Properties predicted by machine learning for real and hypothetical materials (not simulated directly)

We ran ML-r²SCAN on the (001) surface of AgBi₂NbTe₂O₁₀ in No. 2 and found that its ionization energy is 5.17 eV.
When amorphous Ti54Hf26Si20 oxynitride with 19% N is calculated with ML-r²SCAN (remark: a learned potential made the glass), the static dielectric constant is 20.6.
We ran ML-HSE06 + spin-orbit coupling on AlAs/GaP on GaAs(001) (remark: this method failed a lab check) and found that its hole barrier from the first layer into the second is -0.29 eV.
When Th₃Mn₄SnTe₁₂Se₄ in No. 12 is calculated with ML-r²SCAN, the formation energy is -0.88 eV per atom.
When potassium yttrium borohydride (KY(BH₄)₄) in No. 20 is calculated with ML-r²SCAN, the electronic permittivity is 2.33.
When V₂MoO₄(SeO₃) in No. 4 is calculated with ML-HSE06, the estimated band gap is 2.19 eV.
We ran ML-r²SCAN on CaGa2Se2S2 in Cccm (remark: without LO-TO splitting) and found that its highest zone-center phonon is 377 cm⁻¹.
When the (101) surface of Sr₃ZrMg₄ in No. 123 is calculated with ML-r²SCAN, the work function is 2.80 eV.
When the (010) surface of HoMg8Ta12NbO42 in P2/c is calculated with ML-RPBE, the adsorption energy of H by RPBE is 0.80 eV.
We ran ML-r2SCAN+rVV10 on Ba₃Y₂O₅ in No. 139 and found that its shear modulus is 39.8 GPa.
When a missing S atom in CaSbS₂Cl in No. 62 (in the growth regime where the defect forms most readily) is calculated with ML-r2SCAN with HSE06 band edges (remark: further charges may be stable), the formation energy with Fermi level in mid gap is 1.24 eV.
When 2L-Nb₃GaTe₆ is calculated with ML-r2SCAN+rVV10 (remark: this method failed a lab check), the work of separation is 0.345 J/m².
We ran ML-r2SCAN+rVV10 on a neutral P vacancy in TlP in P4/nmm (P-rich) and found that its formation energy is 0.78 eV.
We ran ML-PBEsol + spin-orbit coupling on Sc₁₄HfAl in No. 38 and found that its phonon-limited resistivity at 300 K is 159 μΩ cm.
We ran an ML model of a dielectric-dependent hybrid + spin-orbit coupling on the β-Al₀.₇₅In₀.₅Ga₀.₇₅O₃–β-Ga₂O₃ heterointerface, coherently strained to (010)-oriented β-Al₀.₂₅Ga₁.₇₅O₃ (remark: this method failed a lab check) and found that its hole barrier from the first layer into the second is 0.08 eV.
When AgScSe₂ (101̄2) (P3̄m1)/Te₂O₅ (001) (P2₁) is calculated with ML-r2SCAN+rVV10 (remark: this method failed a lab check), the work of separation is 0.88 J/m².